1. C16H10Cu3N7S3 (space group P1): ML-r2SCAN+rVV10 estimated bandgap 1.27 eV
2. monoclinic PtC5H5Cl3 (space group P21/m, monoclinic): ML-r2SCAN+rVV10 estimated bandgap 2.05 eV
3. cubic ZrRu2Ge (space group Fm-3m, cubic): ML-r²SCAN estimated bandgap 0.04 eV
4. cubic Fr3CrH6 (space group Fm-3m, cubic): ML-r²SCAN estimated bandgap 2.94 eV
5. tetragonal La5Si3N (space group I4/mcm, tetragonal): ML-r²SCAN estimated bandgap 0.00 eV
6. orthorhombic Bi2Se (space group Immm, orthorhombic): ML-GGA-PBEsol estimated bandgap 0.00 eV
7. monoclinic Sr4RhGa (space group C2/c, monoclinic): ML-r²SCAN estimated bandgap 0.00 eV
8. Pt2Cu3Au2 (space group C2/m): ML-r²SCAN estimated bandgap 0.00 eV